ML estimates (not simulated directly)

We ran ML-r2SCAN+rVV10 on amorphous 67.5SiO$_2$–25.2B$_2$O$_3$–7.3Na$_2$O (mol%) (remark: a learned potential made the glass) and found that its E is 44 GPa.
We ran ML-r²SCAN on tetragonal Fr$_2$K$_4$Co$_2$O$_5$ (francium potassium cobalt oxide) (P4$_2$/mnm) and found that its ion-clamped dielectric constant (r²SCAN) is 3.6.
When YB12 on Ge(110) is calculated with ML-r2SCAN with HSE06 band edges (remark: this method failed a lab check), the Schottky barrier to the conduction band is 0.5 eV.
We ran ML-HSE06 on amorphous Sb46S54 (remark: a learned potential made the glass) and found that its estimated bandgap without tail states is 2.1 eV.
We ran ML-r2SCAN+rVV10 on the Ni$_2$AsTe$_2$ homobilayer (remark: this method failed a lab check) and found that its work of separation is 0.38 J/m².
When Cd3Se2O (Cc) is calculated with an ML model of an optimally tuned hybrid with spin-orbit coupling, the estimated bandgap energy is 1.3 eV.
We ran ML-r²SCAN on cubic Ta$_3$Ge$_6$Ir$_3$W (Fm-3m) and found that its bulk modulus B is 199 GPa.
We ran an ML model of a dielectric-dependent hybrid with spin–orbit coupling on the interface of Sr$_{0.5}$Pb$_{0.5}$SnO$_3$ with BaTiO$_3$ grown on NaTa$_{0.25}$Nb$_{0.75}$O$_3$(001) (remark: this method failed a lab check) and found that its conduction band lineup (second layer measured from the first layer) is -0.6 eV.
We ran ML-r2SCAN+rVV10 on amorphous P$_{41}$H$_{38}$Fe$_{21}$ (ρ = 1.956 g/cm³) (remark: a learned potential made the glass) and found that its formation energy is -0.1 eV/atom.
When amorphous Sb$_{22}$As$_{10}$Ge$_{11}$Se$_{57}$ is calculated with ML-r2SCAN+rVV10 (remark: a learned potential made the glass), the formation energy is -0.1 eV/atom.
We ran ML-HSE06 on monoclinic C$_{13}$H$_{12}$BrNO$_3$S (P2) and found that its estimated bandgap energy is 4.4 eV.
When cubic W$_3$Os intermetallic (Pm-3n) is calculated with ML-r2SCAN+rVV10, the elastic shear modulus is 154 GPa.